O₅Fe₂B₆ [R-3m] | ML-DFT-PBEsol | phonon-limited resistivity at 300 K: 50 μΩ cm
Sc₄HfAl₂ [R-3m] | ML-DFT (r2SCAN) | phonon-limited resistivity at 300 K: 100 μΩ cm
GdNb₄Se₈ [P6₃/mmc] | ML-DFT (r2SCAN) | phonon-limited resistivity at 300 K: 145 μΩ cm
C15 ScFe₂ | ML-DFT-PBEsol | phonon-limited resistivity at 300 K: 20.3 μΩ cm
Mg₂Cu₉Au [P-4] | ML-DFT-PBEsol | phonon-limited resistivity at 300 K: 4.58 μΩ cm
Sc8PdZn2 [R-3m] | ML-DFT-PBEsol | phonon-limited resistivity at 300 K: 146 μΩ cm
Ce₉PrAl₃Ga₃Pt₂ [Pmmm] | ML-DFT (r2SCAN) | phonon-limited resistivity at 300 K: 150 μΩ cm
NbIr2 [I4/mmm] | ML-DFT-PBEsol | phonon-limited resistivity at 300 K: 15.4 μΩ cm
AlGe8 [C2/m] | ML-DFT (r2SCAN) | phonon-limited resistivity at 300 K: 37.5 μΩ cm
MgSb [P6₃/mmc] | ML-PBEsol + spin-orbit coupling | phonon-limited resistivity at 300 K: 29.9 μΩ cm
Mg₄Cd₄Ir₇Pd [Imm2] | ML-PBEsol + spin-orbit coupling | phonon-limited resistivity at 300 K: 12.0 μΩ cm
Tb₃Ga₈ [C2/m] | ML-DFT (r2SCAN) | phonon-limited resistivity at 300 K: 34.4 μΩ cm
HfNb₂ [P2₁/m] | ML-PBEsol + spin-orbit coupling | phonon-limited resistivity at 300 K: 75 μΩ cm
BaMg₄Pd [Pmma] | ML-PBEsol + spin-orbit coupling | phonon-limited resistivity at 300 K: 29.9 μΩ cm
YSc₂Si [P6₃/mmc] | ML-DFT (r2SCAN) | phonon-limited resistivity at 300 K: 90 μΩ cm
ScPtMg [Pnma] | ML-DFT (r2SCAN) | phonon-limited resistivity at 300 K: 30.2 μΩ cm
Y₂Ni₃Rh₈Ga₆ [R-3m] | ML-DFT (r2SCAN) | phonon-limited resistivity at 300 K: 40.0 μΩ cm
Mn₈Al₃Fe₁₄Ge₈ [P4/mmm] | ML-DFT (r2SCAN) | phonon-limited resistivity at 300 K: 61 μΩ cm
Cu13P2 [P-1] | ML-DFT (r2SCAN) | phonon-limited resistivity at 300 K: 15.2 μΩ cm
Sc₃HfC₄ [Cmmm] | ML-DFT (r2SCAN) | phonon-limited resistivity at 300 K: 13.7 μΩ cm
SrMgNi₂H₆ [Fm-3m] | ML-DFT-PBEsol | phonon-limited resistivity at 300 K: 4.7 μΩ cm
ReSn₂ [P4/mbm] | ML-DFT (r2SCAN) | phonon-limited resistivity at 300 K: 66 μΩ cm
YNiGa₄ [Cmcm] | ML-DFT (r2SCAN) | phonon-limited resistivity at 300 K: 22.2 μΩ cm
Pd₅Te₆ [C2/m] | ML-DFT (r2SCAN) | phonon-limited resistivity at 300 K: 60 μΩ cm
SrMgCu [Immm] | ML-DFT (r2SCAN) | phonon-limited resistivity at 300 K: 16.9 μΩ cm
YGd₄O [Cmcm] | ML-DFT (r2SCAN) | phonon-limited resistivity at 300 K: 135 μΩ cm
La₃GeSe₂ [P3m1] | ML-DFT-PBEsol | phonon-limited resistivity at 300 K: 31.2 μΩ cm
Ta₅Si₁₁ [C222] | ML-PBEsol + spin-orbit coupling | phonon-limited resistivity at 300 K: 34.2 μΩ cm
Ba₂Sr₂Bi₆Au₇ [P6₃/m] | ML-DFT (r2SCAN) | phonon-limited resistivity at 300 K: 107 μΩ cm
TbNiPbH₂ [P-31m] | ML-DFT (r2SCAN) | phonon-limited resistivity at 300 K: 19.6 μΩ cm
Bi3La4 [Cmmm] | ML-DFT (r2SCAN) | phonon-limited resistivity at 300 K: 88 μΩ cm
MgNi₃P₂ [C2/m] | ML-DFT (r2SCAN) | phonon-limited resistivity at 300 K: 48 μΩ cm